Predictions of a model fitted to DFT (not calculations).

According to ML-r²SCAN, the a-SiO₂/a-HfO₂ interface with In–Pr oxide interlayer (cation ratio 50:50) (remark: a learned potential made the glass; this method failed a lab check; the HfO2 is largely crystalline) has a threshold shift of -0.409 V.
According to ML-r²SCAN, an amorphous SiO₂/HfO₂ gate stack with VO_x dipole layer (remark: a learned potential made the glass; this method failed a lab check; the HfO2 is largely crystalline) has a threshold shift of -0.233 V.
At the ML-r²SCAN level, the a-SiO₂/a-HfO₂ interface with Ni–Th oxide interlayer (cation ratio 75:25) (remark: a learned potential made the glass; this method failed a lab check; the HfO2 is largely crystalline) shows a threshold shift of -0.394 V.
According to ML-r²SCAN, amorphous SiO2/HfO2 with an oxide layer of 75% Rb and 25% Po (remark: a learned potential made the glass; this method failed a lab check; the HfO2 is largely crystalline) has a threshold shift of -1.803 V.
According to ML-r²SCAN, the a-SiO₂/a-HfO₂ interface with Nd–Y oxide interlayer (cation ratio 75:25) (remark: a learned potential made the glass; this method failed a lab check; the HfO2 is largely crystalline) has a threshold shift of -0.545 V.
According to ML-r²SCAN, amorphous SiO2/HfO2 with an oxide layer of 75% W and 25% Be (remark: a learned potential made the glass; this method failed a lab check; the HfO2 is largely crystalline) has a threshold shift of -0.082 V.
According to ML-r²SCAN, amorphous SiO2/HfO2 with an oxide layer of 75% Sr and 25% Ho (remark: a learned potential made the glass; this method failed a lab check; the HfO2 is largely crystalline) has a threshold shift of -0.992 V.
According to ML-r²SCAN, amorphous SiO2/HfO2 with an oxide layer of 50% Be and 50% Ge (remark: a learned potential made the glass; this method failed a lab check; the HfO2 is largely crystalline) has a threshold shift of 0.089 V.
According to ML-r²SCAN, the a-SiO₂/a-HfO₂ interface with Ac–Ta oxide interlayer (cation ratio 50:50) (remark: a learned potential made the glass; this method failed a lab check; the HfO2 is largely crystalline) has a threshold shift of -0.376 V.
At the ML-r²SCAN level, amorphous SiO2/HfO2 with an oxide layer of 50% Al and 50% Zr (remark: a learned potential made the glass; this method failed a lab check; the HfO2 is largely crystalline) shows a threshold shift of 0.038 V.
According to ML-r²SCAN, the a-SiO₂/a-HfO₂ interface with Zr–La oxide interlayer (cation ratio 75:25) (remark: a learned potential made the glass; this method failed a lab check; the HfO2 is largely crystalline) has a threshold shift of -0.257 V.
According to ML-r²SCAN, the a-SiO₂/a-HfO₂ interface with Al–Te oxide interlayer (cation ratio 75:25) (remark: a learned potential made the glass; this method failed a lab check; the HfO2 is largely crystalline) has a threshold shift of -0.069 V.